* Al15In3P20Tl2 (P-43m, cubic), P_Al defect: ML-r2SCAN with HSE06 band edges (remark: further charges may be stable) (0/-) acceptor level above the valence band 1.9 eV
* Cu2Mg9S10 (P-3m1), Li on Mg's site: ML-r2SCAN with HSE06 band edges (remark: further charges may be stable) (0/-) acceptor level above the valence band 0.3 eV
* AlNOZn (Pmc21, orthorhombic), Cr_Al defect: ML-HSE06 (remark: further charges may be stable) (0/-) acceptor level above the valence band 3.1 eV
* CaO8TeZr2 (Cmmm, orthorhombic), Sb_Te defect: ML-r2SCAN with HSE06 band edges (remark: further charges may be stable) (0/-) acceptor level above the valence band 0.9 eV
* lanthanum oxytelluride (I4/mmm, tetragonal), Eu_La defect: ML-DD-RSH-CAM (remark: further charges may be stable) (0/-) acceptor level above the valence band 1.0 eV
* CaGeMg (Pnma, orthorhombic), H_i defect: ML-r2SCAN with HSE06 band edges (remark: further charges may be stable) (0/-) acceptor level above the valence band 0.0 eV
* AgInSe2 (I-42d), In on Se's site: ML-r2SCAN+rVV10 with HSE06 band edges (remark: further charges may be stable) (0/-) acceptor level above the valence band 1.1 eV
* O12Sr3Te2Zn3 (Ia-3d, cubic), Zn_Te defect: ML-r2SCAN with HSE06 band edges (remark: further charges may be stable) (0/-) acceptor level above the valence band 1.4 eV
* Ge2MgO5 (P-1, triclinic), Ni_Ge defect: ML-HSE06 (remark: further charges may be stable) (0/-) acceptor level above the valence band 1.6 eV
* In3Ti2N5 (Cmc21), V on Ti's site: ML-r2SCAN with HSE06 band edges (remark: further charges may be stable) (0/-) acceptor level above the valence band 1.3 eV
* Ba2BiInS5 (Cmc21, orthorhombic), Mg_Bi defect: ML-HSE06 (remark: further charges may be stable) (0/-) acceptor level above the valence band 0.3 eV
* SrZnAsF (P4/nmm), Li on Sr's site: ML-r2SCAN with HSE06 band edges (remark: further charges may be stable) (0/-) acceptor level above the valence band 0.0 eV
* cubic F10KY3, Pd_Y defect: ML-HSE06 (remark: further charges may be stable) (0/-) acceptor level above the valence band 3.7 eV
* Cs3F2I (Immm, orthorhombic), F_Cs defect: ML-HSE06 (remark: further charges may be stable) (0/-) acceptor level above the valence band 1.9 eV
* AsCd3Cs5P4S15 (P42/m, tetragonal), V_As defect: ML-r2SCAN+rVV10 with HSE06 band edges (remark: further charges may be stable) (0/-) acceptor level above the valence band 1.4 eV
* ordered In0.5Ga0.5S (P21/m, monoclinic), V_S defect: ML-DD-RSH-CAM (remark: further charges may be stable) (0/-) acceptor level above the valence band 1.7 eV
* Al2As3Ga (Cc, monoclinic), Sr_Al defect: ML-r2SCAN with HSE06 band edges (remark: further charges may be stable) (0/-) acceptor level above the valence band 0.3 eV
* O4Si3 (P42/mbc, tetragonal), V_O defect: ML-r2SCAN with HSE06 band edges (remark: further charges may be stable) (0/-) acceptor level above the valence band 3.2 eV
* barium tetragermanate (P-6c2, hexagonal), V_Ge defect: ML-r2SCAN with HSE06 band edges (remark: further charges may be stable) (0/-) acceptor level above the valence band 2.6 eV
* FeAsS (P21/c), S vacancy: ML-r2SCAN with HSE06 band edges (remark: further charges may be stable) (0/-) acceptor level above the valence band 0.8 eV
* lithium antimony hexafluoride (R-3, rhombohedral), O_F defect: ML-HSE06 (remark: further charges may be stable) (0/-) acceptor level above the valence band 5.1 eV
* AuLiO6Ra4 (Cmcm, orthorhombic), O_i defect: ML-r2SCAN with HSE06 band edges (remark: further charges may be stable) (0/-) acceptor level above the valence band 1.6 eV
* Mg2NdP15 (R3c, rhombohedral), V_Nd defect: ML-DD-RSH-CAM (remark: further charges may be stable; 4f levels left out) (0/-) acceptor level above the valence band 0.5 eV
* Ba4SSeTe2 (P2/m, monoclinic), N_S defect: ML-r2SCAN with HSE06 band edges (remark: further charges may be stable) (0/-) acceptor level above the valence band 1.5 eV